Values estimated by a neural network for possibly hypothetical materials (not simulated directly)

Ta-Ru-Rh compound Ta2RuRh (I4/mmm)
functional: ML-r2SCAN
perceptual lightness L*: 79.9

Ba-Mg-Ga compound Ba3MgGa3 (Cmcm)
functional: ML-r2SCAN
perceptual lightness L*: 77.2

Co7CuP2 (I4/mmm)
functional: ML-r2SCAN
perceptual lightness L*: 80.2

Sr-In-Ba compound Sr2In3Ba (P3m1)
functional: ML-r2SCAN
perceptual lightness L*: 80.6

Sr-Ca-Ir compound Sr3Ca2Ir2 (C2/m)
functional: ML-r2SCAN
perceptual lightness L*: 74.1

Ni8Te3Au16 (I4/mmm)
functional: ML-r2SCAN
perceptual lightness L*: 81.4

Sr-La-Zn-In compound Sr3La3ZnIn5 (P63/mmc)
functional: ML-r2SCAN
perceptual lightness L*: 81.6

Sc-Rh compound ScRh3 (P321)
functional: ML-r2SCAN
perceptual lightness L*: 83.8